README: all listed values are machine-learned estimates of what the stated method would give and should not be cited as calculations or measurements. Some random noise has been added.

Evaluating the dopant segregation energy (best interface site relative to the semiconductor interior, negative if the interface is preferred) for an interstitial tungsten atom located at the Ge(111)/Yb3Ge5 boundary (remark: an idealized interface) with ML-estimated r2SCAN gives -0.83 eV.
When the N_Si substitutional defect at the buried interface of Ca2N-covered Si(111) (remark: an idealized interface) is treated with ML-estimated r2SCAN, the segregation energy (negative when the best interface site is more stable than a site inside the semiconductor) is -2.4 eV.
The value we adopt for the ML-estimated r2SCAN bulk-to-interface transfer energy (dopant energy at the best interface site minus that in the semiconductor) of substitutional arsenic at an interface site in the ScSi/SiGe(110) stack (remark: an idealized interface) is -1.9 eV.
For the dopant segregation energy of a substitutional sulfur atom at the interface of a-Y0.8Al0.2O1.5 on Si(100) (remark: an idealized interface; a learned potential made the glass), ML-estimated r2SCAN yields about -1.0 eV.
[ML-estimated r2SCAN] The interface segregation energy (lowest-energy interface site minus semiconductor bulk site) for an interstitial fluorine atom at the buried interface of Ta-covered Si(100) (remark: an idealized interface) is -1.4 eV.
